A fitted model's guesses (not first-principles results).

We ran ML-r²SCAN on LuEu₃O₆ [R3̄, #148] and found that its static dielectric constant is 15.